Estimates for ideal, clean interfaces

Fm-3m CeO2(110) on Pnma YScO3(100) by ML-predicted r²SCAN+rVV10 => interfacial work of separation 1.6 J/m²
Fddd TiGe2(111)/P6_3/mmc Cr2AlC(0001) by ML-predicted r²SCAN+rVV10 => interfacial work of separation 3.8 J/m²
Pnma Ni3B(011)/R3m GeTe(11-20) by ML-predicted r²SCAN+rVV10 (remark: this method failed a lab check: work of separation) => interfacial work of separation 2.8 J/m²
Cmcm Pd3Te2(021) on R-3m As(0001) by ML-predicted r²SCAN+rVV10 => interfacial work of separation 0.8 J/m²
Pm-3m TmTl(110)/P4/mmm TaRu(110) by ML-predicted r²SCAN+rVV10 => interfacial work of separation 3.2 J/m²
Fm-3m Al(100)/C2/m MgMoO4(110) by ML-predicted r²SCAN+rVV10 (remark: this method failed a lab check: work of separation) => interfacial work of separation 0.4 J/m²
Fm-3m TaN(100)/I4/mcm TlSe(211) by ML-predicted r²SCAN+rVV10 (remark: this method failed a lab check: work of separation) => interfacial work of separation 1.5 J/m²
Fm-3m TiN(100)/P4/nmm NdOBr(001) by ML-predicted r²SCAN+rVV10 (remark: this method failed a lab check: work of separation) => interfacial work of separation 0.5 J/m²